Rough figures, taken from calculations and perturbed at random.

In the approximate r²SCAN+rVV10 with HSE06 band edges description of cubic BaZrO3(110)/monoclinic BiScO3(010), the VBO (BaZrO3 − BiScO3) is -0.32 eV.
Estimated VBO (GaN − LiZnP) for cubic GaN(110)/cubic LiZnP(110) (approximate r²SCAN+rVV10 with HSE06 band edges): -1.13 eV.
The approximate r²SCAN+rVV10 with HSE06 band edges value of the VBO (BaSrTi2O6 − BaCO3) for tetragonal BaSrTi2O6(110) [perovskite (100)]/orthorhombic BaCO3(101) is -0.58 eV.
According to approximate r²SCAN+rVV10 with HSE06 band edges, the VBO (InSb − SrZrO3) for cubic InSb(110)/orthorhombic SrZrO3(001) equals 3.13 eV.
Based on approximate r²SCAN+rVV10 with HSE06 band edges, the VBO (SrCl2 − MoSe2) for cubic SrCl2(111)/hexagonal MoSe2(0001) is estimated at about -2.3 eV.
Modelling monoclinic Ag2SiS3(10-1)/monoclinic PbTi3O7(001) with approximate r²SCAN+rVV10 with HSE06 band edges, one finds that the VBO (Ag2SiS3 − PbTi3O7) is about -0.09 eV.
Approximate r²SCAN+rVV10 with HSE06 band edges VBO (RbAu − NiO) for cubic RbAu(100)/cubic NiO(100): 1.50 eV.
Estimated VBO (ZrO2 − MoS2) for tetragonal ZrO2(101)/rhombohedral MoS2(0001) (approximate r²SCAN+rVV10 with HSE06 band edges): -2.82 eV.
When SiC(100) (F-43m)/tetragonal NaMgAs(001) is treated with approximate r²SCAN+rVV10 with HSE06 band edges, the VBO (SiC − NaMgAs) is about 0.7 eV.
For R-3m TlBiS2(01-12) on P63mc ZnS(10-10) [4H polytype], the VBO (TlBiS2 − ZnS) expected from approximate r²SCAN+rVV10 with HSE06 band edges is about 0.80 eV.
Approximate r²SCAN+rVV10 with HSE06 band edges predicts the VBO (AlF3 − Ge2ON2) for rhombohedral AlF3(01-12)/orthorhombic Ge2ON2(010) to be -3.8 eV.
For cubic CaSe(100)/tetragonal Si3Ge(210) [diamond structure (310)], the approximate r²SCAN+rVV10 with HSE06 band edges VBO (CaSe − Si3Ge) is -0.9 eV.
With exchange and correlation described by approximate r²SCAN+rVV10 with HSE06 band edges, the VBO (GaN − SiO2) for hexagonal GaN(10-10)/SiO2(001) (P41212) is 1.1 eV.
Within the approximate r²SCAN+rVV10 with HSE06 band edges approximation, the VBO (PbSe − Ag3AsS4) for cubic PbSe(111)/orthorhombic Ag3AsS4(010) takes the value about 1.5 eV.
The VBO (LaCuOS − Cu2GeSe3) obtained with approximate r²SCAN+rVV10 with HSE06 band edges for P4/nmm LaCuOS(102) on Cc Cu2GeSe3(010) is -0.14 eV.
Estimated VBO (TiO2 − BaZrO3) for TiO2(100) (P42/mnm)/cubic BaZrO3(100) (approximate r²SCAN+rVV10 with HSE06 band edges): -0.50 eV.
In the case of trigonal Mg4Ta2O9(0001)/hexagonal CdSe(0001)A, the VBO (Mg4Ta2O9 − CdSe) from approximate r²SCAN+rVV10 with HSE06 band edges is about -1.6 eV.
This section concerns rhombohedral Sb2Te3(0001)/hexagonal CuI(0001)A, whose VBO (Sb2Te3 − CuI) in approximate r²SCAN+rVV10 with HSE06 band edges is about -0.35 eV.
